These calculated values have been blurred a little, so none is exact.

Method: approximate r2SCAN meta-GGA; property: per-defect segregation energy; structure: a (11-22) grain boundary in Ru with interstitial C at site 1; value: -1.06 eV.
If approximate HSE06 hybrid DFT is used for Ni_i migration in orthorhombic HfO2 (Pca21, polar orthorhombic, doubly positive, unpaired electrons: 2), the resulting migration barrier along [0 0 1] is about 2.52 eV.
In the case of N_i–F_O in monoclinic HfO2 (P21/c) (remark: F_O–N_i(-2) can rearrange into a lower defect; F_O–N_i can rearrange into a lower defect), the transition level (0/2-) below E_c from approximate HSE06 hybrid DFT is about 2.6 eV.
Next is migration of the Zn_Mo–V_Mo pair in Mo, where approximate r2SCAN meta-GGA puts the binding energy of the solute-vacancy pair (positive when bound) at 0.2 eV.
In approximate r2SCAN+rVV10 with HSE06 band edges, the barrier height for holes going from the film to the substrate associated with P-6m2 InSe(0001) on R-3m LiCoO2(10-14) is about 0.99 eV.
Our approximate HSE06 hybrid DFT estimate of the migration barrier in the (0 0 1) plane for Ag_i migration in tetragonal OSn (P4/nmm, tetragonal, singly positive) is about 0.50 eV.
